Surrogate-model predictions

| formula | method | remark | ideal work of separation [J m-2] |
|---|---|---|---|
| Pnnm CuSe2(010) on Fm-3m LaP(100) | surrogate r²SCAN+rVV10 | this method failed a lab check: work of separation | 0.8 |
| TiAl3-type NbGa3 (101) on a monoclinic TaTe2 (20-1) substrate | surrogate r²SCAN+rVV10 | - | 1.1 |
| SrHfO3 (001) with a Pb (001) overlayer | surrogate r²SCAN+rVV10 | this method failed a lab check: a work of adhesion's change between two substrates | 0.5 |
| orthorhombic LaRh (001) on a cubic SrSe (100) substrate | surrogate r²SCAN+rVV10 | this method failed a lab check: work of separation | 0.8 |
| cubic HfC (100) on a tetragonal TeO2 (101) substrate | surrogate r²SCAN+rVV10 | this method failed a lab check: work of separation | 1.6 |
| pyrite-type PdSb2 (111) on a cubic ScB12 (111) substrate | surrogate r²SCAN+rVV10 | - | 2.9 |
| P42/mnm Ti2N(110) on Pnnm Pd2B(010) | surrogate r²SCAN+rVV10 | - | 4.4 |
| cubic TaN (100) on a hexagonal NbB2 (10-11) substrate | surrogate r²SCAN+rVV10 | - | 3.2 |